Formula, Functional, Remark, Electron barrier [eV]
a-Si0.6Dy0.4O1.54N0.17 deposited on 4H-SiC, ML-r²SCAN with hybrid band edges, a learned potential made the glass; this method failed a lab check; 4f levels left out, 1.79
a-Sc0.7Ti0.3O1.65 deposited on single-layer MoTe2, ML-r²SCAN with hybrid band edges, a learned potential made the glass; this method failed a lab check, 1.37
amorphous Ca0.7Ti0.3O1.3 on monolayer MoS2, ML-r²SCAN with hybrid band edges, a learned potential made the glass; this method failed a lab check, 3.27
a-Hf0.8In0.2O1.38N0.35 deposited on GaN, ML-r²SCAN with hybrid band edges, a learned potential made the glass; this method failed a lab check, 0.58
a-Hf0.8Mg0.2O1.8 deposited on single-layer MoTe2, ML-r²SCAN with hybrid band edges, a learned potential made the glass; this method failed a lab check, 2.09
a-Al0.5B0.5O0.33N0.78 deposited on SiGe3, ML-r²SCAN with hybrid band edges, a learned potential made the glass; this method failed a lab check, 2.42
amorphous In2Ba2O5 on monolayer MoS2, ML-r²SCAN with hybrid band edges, a learned potential made the glass; this method failed a lab check, 1.85
amorphous Hf2Pr2O7 on monolayer WS2, ML-r²SCAN with hybrid band edges, a learned potential made the glass; this method failed a lab check; 4f levels left out, 3.00
amorphous Hf0.9Sr0.1O1.63N0.18 on GaN, ML-r²SCAN with hybrid band edges, a learned potential made the glass; this method failed a lab check, 1.75
a-Sr0.5Ti0.5O0.91N0.39 deposited on 4H-SiC, ML-r²SCAN with hybrid band edges, a learned potential made the glass; this method failed a lab check, -0.01
amorphous La0.9Sc0.1S1.09P0.27 on 4H-SiC, ML-r²SCAN with hybrid band edges, a learned potential made the glass; this method failed a lab check, -0.10
a-Hf0.9Ta0.1O1.49N0.37 deposited on 4H-SiC, ML-r²SCAN with hybrid band edges, a learned potential made the glass; this method failed a lab check, 0.28
a-AlO0.33N0.78 deposited on SiGe3, ML-r²SCAN with hybrid band edges, a learned potential made the glass; this method failed a lab check, 1.55
amorphous Al0.8Sr0.2O1.02N0.25 on 4H-SiC, ML-r²SCAN with hybrid band edges, a learned potential made the glass; this method failed a lab check, 0.64
a-Al0.5Zn0.5O0.76N0.33 deposited on Ge, ML-r²SCAN with hybrid band edges, a learned potential made the glass; this method failed a lab check, 1.14
a-Ra0.7Y0.3O1.15 deposited on GaN, ML-r²SCAN with hybrid band edges, a learned potential made the glass; this method failed a lab check, 0.86